Surrogate-model predictions

[estimated HSE06] 4H-SiC, Au on C's site next to a vacancy of C: binding energy (positive if they attract) (Fermi level at the conduction band's bottom) = 1.44 eV
[estimated HSE06] bixbyite In2O3, interstitial Ni atom with one Ta atom in place of a host In atom as its nearest neighbour: pair binding energy at total charge +3 = -0.89 eV
[surrogate HSE06] ZnSe, diffusing I interstitials carrying total charge +1, zinc-blende: migration barrier = 0.7 eV
[estimated HSE06] beta-Si3N4 (P63/m), Sc occupying one Si site and the Y_Si substitutional defect side by side (remark: shallow levels aren't counted): transition level above valence band (+1/0) = 0.23 eV
[surrogate HSE06] diamond cubic Si (Fd-3m), interstitial Fe paired with an extra, interstitial Mn atom (remark: shallow levels aren't counted): transition level below conduction band (+2/+1) = 0.8 eV
[ML-predicted HSE06] monoclinic HfO2, interstitial Li atom with the O monovacancy as its nearest neighbour (remark: shallow levels aren't counted): ε(0/-1) − E_V = 5.16 eV
[surrogate HSE06] HfSiO4 (I41/amd), Zr substituting for Hf adjacent to In at a site normally held by Si: binding energy for In_Si(-1) + Zr_Hf(-1) → In_Si–Zr_Hf(-2) = -0.23 eV
[ML-estimated HSE06] monoclinic ZrO2, nearest-neighbour configuration of W substituting for Zr and Si occupying one Zr site: binding energy for all-neutral constituents = 0.13 eV
[estimated HSE06] h-BN, Nb on B's site next to interstitial B: energy lowering upon pairing, Nb_B(0) + B_i(-1) → Nb_B–B_i(-1) = 3.59 eV
[ML-HSE06] wurtzite ZnO, B on interstitial sites in the -1 charge state: rate-limiting migration barrier = 1.47 eV
[ML-estimated HSE06] Ge-I, one Au atom in place of a host Ge atom as a nearest neighbour of a single As atom replacing Ge (remark: shallow levels aren't counted): ε(-1/-2) above the valence band maximum = 0.71 eV
[ML-HSE06] Hf0.5Zr0.5O2 in hafnia's polar orthorhombic form, with Hf and Zr in alternate (001) planes, one Al atom in place of a host Hf atom in the first coordination shell of the V_Zr defect (remark: shallow levels aren't counted): thermodynamic -1/-3 level above the valence band = 1.87 eV
[ML-predicted r2SCAN] La2O3 (P-3m1), interstitial S diffusion, hexagonal, charge 0: migration barrier = 0.88 eV
[ML-predicted HSE06] anatase (TiO2), Fe replacing a Ti atom next to In in place of one Ti atom (remark: shallow levels aren't counted): location of ε(-1/-2) above the valence band edge = 1.55 eV
[ML-predicted r2SCAN] SiO2, interstitial Cu [+2], α-quartz: long-range migration barrier = 0.12 eV
[ML-predicted HSE06] alpha-quartz GeO2 (P3121), Mg on Ge's site next to Si on Ge's site (remark: shallow levels aren't counted): +1/0 charge-state transition energy above the VBM = 0.85 eV
[surrogate HSE06] α-Al2O3, Cl_i interstitial beside I in place of one O atom (remark: shallow levels aren't counted): +2/+1 level below the conduction band minimum = 5.16 eV
[ML-HSE06] zinc-blende AlAs, nearest-neighbor pair of a chromium interstitial and a tungsten atom occupying an aluminum site (remark: shallow levels aren't counted): transition level above valence band (+1/0) = 1.36 eV
[estimated r2SCAN] CdTe (F-43m), interstitial Au in charge state -1, zinc-blende: migration barrier = 0.69 eV
[estimated HSE06] wurtzite AlN, As_N-Hf_Al pair: binding energy at E_F = the valence band's top = -1.02 eV
[ML-estimated HSE06] bulk 2H-MoS2, O occupying one S site and a single Hf atom replacing Mo side by side (remark: shallow levels aren't counted): -1/-2 level relative to the VBM = 0.67 eV
[ML-predicted HSE06] BeO (P63mc), +3 state of Br_O–V_O pair, wurtzite: migration barrier = 3.11 eV
[surrogate HSE06] Sc2O3, interstitial As atom in charge state -1, bixbyite: migration enthalpy = 1.21 eV
[ML-predicted r2SCAN] zinc-blende ZnTe, La in interstitial configuration in charge state +3: migration barrier = 1.32 eV
[estimated HSE06] 2H-WSe2, nearest-neighbour pair of an empty Se lattice site and S on the Se sublattice: neutral binding energy = 0.02 eV
[ML-HSE06] rutile SnO2 (P42/mnm), nearest-neighbour configuration of Nb at a site normally held by Sn and W at a site normally held by Sn: binding energy (positive if they attract) (Nb_Sn(+1) + W_Sn(0) → Nb_Sn–W_Sn(+1)) = 0.22 eV
[ML-estimated HSE06] YOF (R-3m), interstitial Ta atoms in the +5 charge state, rhombohedral: hopping barrier for long-range diffusion = 2.73 eV
[ML-predicted HSE06] wurtzite GaN, Cu_Ga-Fe_Ga pair: binding energy for Cu_Ga(0) + Fe_Ga(0) → Cu_Ga–Fe_Ga(0) = 0.29 eV
[estimated r²SCAN] Y3Al5O12 (Ia-3d), vanadium migration by the interstitial mechanism, garnet, charge +2: migration barrier = 1.13 eV
[ML-HSE06] β-Ga2O3 (C2/m), complex of a Sn_Ga substitution and interstitial gallium: binding energy (positive if they attract) (Fermi level at mid-gap) = -1.18 eV
[estimated HSE06] tetragonal SrTiO3, vacant Ti site beside Re at a Sr site: binding energy (positive if they attract) (Re_Sr(+3) + v_Ti(-4) → Re_Sr–v_Ti(-1)) = 0.97 eV